# A fitted model's guesses for possibly hypothetical materials

When Y₅Ag₈ (C2/m, #12) is calculated with ML-DFT (PBEsol), the B_0 is 76 GPa.
We ran ML-r2SCAN+rVV10 with HSE06 band edges on ML ZrS₂ supported on 1T-TaS₂ (remark: this method failed a lab check) and found that its φ_Bn is 0.4 eV.